These calculated values have been blurred a little, so none is exact.

As for a solid solution of niobium in nickel at a temperature of 900 K, the free energy of solute segregation to grain boundaries with approximate r2SCAN comes out at -0.64 eV.
Checked the approximate r2SCAN E_mig along [0 0 1] for Zr interstitial migration in GeO2 (P3121, α-quartz, charge state +4) and got 1.2 eV.
Within the approximate PBE0 approximation, the charge-state transition level (−/2−) referenced to the VBM for a complex of an Y-on-Al substitution and a Hf-on-Al substitution in α-Al2O3 (R-3c) (remark: some electrons of Hf_Al–Y_Al(-2) may be the host's own) takes the value 8.57 eV.
If approximate HSE06 is used for a complex of a B-site vacancy and a Si-on-As substitution in cubic AsB, the resulting binding energy of the complex (neutral pair from neutral constituents, positive means attraction) is about 1.4 eV.
